Machine-learning estimates, not calculations

When a scandium substitutional on hafnium complexed with a silicon substitutional on hafnium in HfO$_2$ [Pca2$_1$] is calculated with ML-predicted HSE06, the binding energy E$_b$ for $\mathrm{Sc_{Hf}}$ (q = +1) + $\mathrm{Si_{Hf}}$ (q = +1) → ($\mathrm{Sc_{Hf}}$-$\mathrm{Si_{Hf}}$) (q = +2) (positive if bound) is 0.37 eV.